Estimates for ideal, clean interfaces

[ML-r2SCAN+rVV10] LiTl (100)/copper zinc germanium selenide (101) interface (remark: this method failed a lab check: work of separation): W_sep = 1.86 J/m^2
[ML-r2SCAN+rVV10] PdCoO2 (0001)/ScNi2 (111) interface: W_sep = 5.46 J/m^2
[ML-r2SCAN+rVV10] nickel diantimonide (010)/rubidium azide (001) interface (remark: this method failed a lab check: work of separation): W_sep = 0.21 J/m^2
[ML-r2SCAN+rVV10] nickel disilicide (111)/aluminum tantalate (010) interface (remark: this method failed a lab check: work of separation): W_sep = 1.08 J/m^2
[ML-r2SCAN+rVV10] Nb3Si2 (100)/ScPt3 (111) interface: W_sep = 4.02 J/m^2
[ML-r2SCAN+rVV10] chromium aluminum carbide (0001)/YCuS2 (100) interface (remark: this method failed a lab check: work of separation): W_sep = 2.21 J/m^2
[ML-r2SCAN+rVV10] scandium trialuminide (111)/silver (100) interface: W_sep = 2.22 J/m^2
[ML-r2SCAN+rVV10] I4/mcm CoSn2(101) on R-3m RbSmSe2(10-11) (remark: this method failed a lab check: work of separation): W_sep = 0.43 J/m^2
[ML-r2SCAN+rVV10] titanium trisulfide (10-1)/lanthanum copper oxyselenide (101) interface: W_sep = 0.8 J/m^2
[ML-r2SCAN+rVV10] calcium fluoride (110)/hafnium triselenide (001) interface: W_sep = 0.31 J/m^2
[ML-r2SCAN+rVV10] Pm-3m TiRu(100) on Pm-3m Ti3AlC(100): W_sep = 6.37 J/m^2
[ML-r2SCAN+rVV10] lithium (110)/red lead (100) interface (remark: this method failed a lab check: work of separation): W_sep = 4.06 J/m^2